Estimates from a network trained on simulations for real and hypothetical materials (not calculations):

When Cd30 Si1 Te32 [P4̄3m] is calculated with ML-HSE06, the predicted bandgap is 1.35 eV.
We ran ML-HSE06 on the Ge1 Sb2 Zn1 (110) surface [I4̄2d] (from the bulk band edges) and found that its E_vac − E_VBM is 4.74 eV.
When Al3 La2 Pt1 [R3̄m] is calculated with ML-r2SCAN, the electron-phonon resistivity at 300 K is 41.0 μΩ-cm.
When Mo1 O4 P1 [P6̄m2] is calculated with ML-r2SCAN+rVV10, the predicted bandgap is 0.71 eV.
When In5 La4 Pt2 [P6₃/mcm] is calculated with ML-r2SCAN, the ΔE_f is -0.84 eV atom⁻¹.
When the Ni₃Sn₄–Si(100) interface is calculated with ML-r2SCAN, the interfacial energy is 0.73 J/m².
When amorphous Ge36As21Si8Se35 is calculated with ML-r2SCAN+D3 (remark: a learned potential made the glass), the form. energy is -0.07 eV atom⁻¹.
We ran ML-r2SCAN+rVV10 on Ta-terminated ε-TaN-type TaN(0001) with a Pt₃Sn(111) overlayer (remark: this method failed a lab check) and found that its ideal work of separation is 5.27 J/m².
When a magnesium dopant on a strontium site in feldspar-type SrGa₂Si₂O₈ is calculated with ML-HSE06 (remark: further charges may be stable), the acceptor ionization energy (0/1-) is 5.45 eV.
When Be1 K1 Se5 [Cm] is calculated with ML-r2SCAN+rVV10, the m_h is 1.18 m0.
When a-Hf₇₅La₁₃Zr₁₂ is calculated with ML-r2SCAN (remark: a learned potential made the glass; the modulus is about 15% above a fully relaxed glass's), the tensile modulus is 66 GPa.
When LaSn6Sb4 [P-6m2] is calculated with ML-r2SCAN, the plasma energy ħω_p is 3.46 eV.
When Al1 Fe2 Pt8 [C2/m] is calculated with ML-PBEsol, the electron-phonon resistivity at 300 K is 36.9 μΩ-cm.
When the NbS₂–ZrNCl monolayer interface is calculated with ML-r2SCAN+rVV10 with HSE06 band edges (remark: this method failed a lab check), the Schottky barrier height for electrons is 1.65 eV.
When the Cr₃Si–AlGaN₂(0001) interface is calculated with ML-r2SCAN, the interfacial energy is 2.24 J/m².
When the Cu5 P1 Y1 (101) surface [P4₂/nnm] is calculated with ML-r2SCAN, the E_vac − E_F is 3.93 eV.
When Ti₂InN(0001) (P6₃/mmc)/TmOI(001) (P4/nmm) is calculated with ML-r2SCAN+rVV10 with HSE06 band edges (remark: this method failed a lab check; 4f levels left out), the Schottky barrier height for electrons is 0.85 eV.
We ran ML-r2SCAN+rVV10 on the TiN(100)–PtSe₂ monolayer interface and found that its unrelaxed work of separation W_sep is 1.02 J/m².
When non-crystalline 34.8La₂O₃·37SrO·13.3Y₂O₃·14.8ZrO₂ is calculated with ML-r2SCAN+rVV10 (remark: a learned potential made the glass), the mass density is 5.49 g/cm^3.
We ran ML-r2SCAN+rVV10 on non-crystalline Ga₁₅As₂₈Te₃₄Se₂₃ (remark: a learned potential made the glass) and found that its tensile modulus is 22.3 GPa.
When a tantalum dopant on a nickel site in Ba1 Ni1 O2 [Cmcm] is calculated with ML-r2SCAN with HSE06 band edges (remark: further charges may be stable), the (1+/0) donor level above the valence band is 1.82 eV.
When Cu2 O3 Zr1 [Pnna] is calculated with ML-r2SCAN+U, the shear modulus is 25.1 GPa.
We ran ML-r2SCAN on the Ga1 Ni1 Y2 (110) surface [P4/mmm] and found that its E_vac − E_F is 3.33 eV.
When Cu5 La12 Mg1 [Immm] is calculated with ML-r2SCAN, the predicted bandgap is 0.00 eV.
When C4 Ru4 Zr1 [P3̄m1] is calculated with ML-r2SCAN, quasi-harmonic to first order, the direction-averaged linear expansion coefficient α_L(300 K) computed with the r2SCAN functional is 6.0 ppm/K.
When monolayer h-BN on Ag(111) is calculated with ML-r2SCAN+rVV10 with HSE06 band edges (remark: this method failed a lab check), the Schottky barrier height for electrons is 2.67 eV.
When the Fe1 In1 Pd6 (111) surface [Fm3̄m] is calculated with ML-RPBE, the RPBE adsorption energy of CO is -1.44 eV.
We ran ML-r2SCAN on Ni1 Pt3 [R3̄m] and found that its shear modulus is 87 GPa.
We ran ML-RPBE on the (221) surface of Fe5Co3 [Cmmm] and found that its E_vac − E_F is 4.70 eV.
We ran ML-r2SCAN on an isolated Sr solute atom in Ir [Fm3̄m] and found that its ΔH_sol (elemental solute reference) is 3.53 eV.
We ran ML-r2SCAN and r2SCAN+rVV10 on Hg7 Li1 Nb1 Rb4 S12 [P1] and found that its clamped-ion dielectric permittivity ε(∞) is 5.00.
We ran an ML model of a dielectric-dependent hybrid with spin–orbit coupling on the PbTiO₃/Ba₀.₅Sr₀.₅Zr₀.₂₅Ti₀.₇₅O₃ heterojunction, (001) orientation, at the in-plane lattice constant of Ba₀.₅Pb₀.₅TiO₃ (remark: this method failed a lab check) and found that its electron barrier from the first layer into the second layer is 0.07 eV.